compound; symmetry; system; functional; remark; result
CuNaRb2Cl6; Fm-3m; (111) surface plane, from the bulk band edges; ML-r2SCAN+rVV10; -; E_vac − E_VBM 6.03 eV
amorphous Si62Sr22Mg16 oxynitride with 10% N; -; -; ML-HSE06; a learned potential made the glass; predicted E_gap (incl. tail states) 4.71 eV
SnZn4Pt3Sr2; P-4m2; -; ML-r2SCAN; -; shear modulus 22.1 GPa
Re2WTa3C; Fd-3m; neutral rhenium vacancy (VRe), Re-rich; ML-r2SCAN; -; defect formation enthalpy ΔHf 2.52 eV
Ag2MgSnS4; I4122; F on S's site; ML-HSE06; further charges may be stable; acceptor ionization energy (0/-) 1.04 eV
Li3SrRuN3; R-3; neutral N vacancy, N-rich; ML-r2SCAN; -; defect formation enthalpy ΔHf 1.92 eV
V2Nb4Ge3C3; C2/c; (100) surface plane; ML-RPBE; -; H adsorption energy (RPBE) -0.29 eV
film of orthorhombic CaZrO3(100) on cubic InP(100); -; -; ML-r2SCAN+rVV10 with HSE06 band edges; -; VBM of CaZrO3 relative to InP -2.93 eV